orthorhombic Ni$_3$Co$_8$TiSc$_4$ (Cmcm) | ML-r2SCAN meta-GGA | cohesive energy with SOC 4.74 eV atom⁻¹
tetragonal Cu$_6$PtRh (P4/mmm) | ML-r2SCAN meta-GGA | elastic modulus c$_{12}$ 165 GPa
vanadium (110)/iridium oxide (100) (rutile type) | ML-r²SCAN+rVV10 (remark: this method failed a lab check) | effective work of adhesion min(W$_{sep}$, 2γ_metal) 5.6 J m⁻²
tetragonal Mn$_7$SiC$_2$ (P4/mmm) | ML-r2SCAN meta-GGA | min(E$_{non}$-FM) − E$_{FM}$ -92 meV per magnetic atom
Zn2MoO5 (Pnma) | ML-r2SCAN meta-GGA | upper limit of the phonon spectrum 979 cm-1
ZnF2 (P42/mnm) | ML-r²SCAN+U | widest phononic band gap 0 cm-1
orthorhombic SnAu$_3$Sr$_2$ (Imm2) | ML-r2SCAN meta-GGA | −Re(ε)/Im(ε) at a wavelength of 633 nm 0.29
orthorhombic Fe$_2$AlScGe$_2$C (Pmma) | ML-r2SCAN meta-GGA | F$_{vib}$(298 K) 15 meV per atom
trigonal Ir$_3$ZrBa$_2$P$_4$ (P3m1) | ML-r2SCAN meta-GGA | reflectivity at 650 nm 42.8 %
monoclinic GdTeO$_4$F (C2/m) | ML-r²SCAN with spin–orbit coupling | spin-splitting coefficient α$_{VB}$ 0.0000 eV Å
Ca4Al6O12S (I-43m), at 300 K | ML-r2SCAN meta-GGA | lattice thermal conductivity at a grain size of 100 nm 3.27 W m⁻¹ K⁻¹
rhombohedral ordered LiCo$_6$Si$_{0.5}$Ge$_{4.5}$ (R-3m) | ML-r2SCAN meta-GGA | elastic modulus (E) 218 GPa
ScMgRh4Y2 (P4/mmm) | ML-r2SCAN meta-GGA | maximum Drude plasma frequency 4.82 eV
monoclinic Zr$_8$NS$_2$ (C2/m) | ML-r2SCAN meta-GGA | interband part of Im ε(ω) at a photon energy of 0.5 eV 65
Tl2PdS2 (Cmc21) | ML-r²SCAN shifted to the HSE06 gap | optical constant n at 589 nm 4.12
tetragonal RuWV$_4$ (P4/mmm) | ML-r2SCAN meta-GGA | ρ$_{calc}$ 10.0 g/cm^3
film of silver oxide (110) on barium magnesium niobate (01-11) | ML-r²SCAN+rVV10 with HSE06 band edges | E$_c$(Ag$_2$O) - E$_c$(Ba$_3$MgNb$_2$O$_9$) -1.86 eV
Hf2TiTe4 (C2/m) | ML-r²SCAN+rVV10 | Pugh's ratio B/G 1.57
Ag2SiO2S (Cmc21), (100) surface, from the bulk band edges | ML-HSE06 hybrid DFT | EA 4.02 eV
monoclinic Si$_2$Se (P2$_1$/m) | ML-r²SCAN+rVV10 | cohesive energy per atom 4.23 eV atom⁻¹
rhombohedral RhPtW (R-3m) | ML-r2SCAN meta-GGA (remark: probably metallic, and in good metals electrons carry most of the heat) | theoretical minimum κ$_L$ 0.94 W m⁻¹ K⁻¹
orthorhombic RuY$_2$Sr$_{15}$Se$_{12}$O$_9$ (Fmm2) | ML-r²SCAN+rVV10 and r²SCAN | m* (hole polaron) 5.2 m0
tetragonal Ga$_{12}$Rh$_3$V (P4/mmm) | ML-r2SCAN meta-GGA | estimated SOC-corrected band gap 0.00 eV
triclinic Cu$_2$BaK$_5$SbAs$_2$ (P-1) | ML-r²SCAN+rVV10 | transverse sound velocity 1.72 km/s